Surrogate-model predictions

Task: estimate the estimated HSE06 result for interstitial Cu (Cu(i)) diffusion in 4H-silicon carbide (charge state 0).
Answer: migration barrier 1.16 eV